{"compound": "In(101) deposited on rock salt-structured SrO(110)", "method": "ML-r²SCAN+rVV10", "remark": "this method failed a lab check", "interfacial cleavage energy [J/m²]": 1.27}
{"compound": "BaGe2Te3", "space_group": "P-3m1", "method": "ML-r²SCAN+rVV10", "compression modulus [GPa]": 41.8}
{"compound": "crystalline W3TiN4 on an a-SiO2 substrate", "method": "ML-DFT (r2SCAN)", "remark": "a learned potential made the glass", "rigid work of separation [J/m²]": 0.68}
{"compound": "intermetallic Ti2RhIr", "space_group": "Amm2, #38", "method": "ML-DFT (r2SCAN)", "unscreened plasma frequency [eV]": 3.44}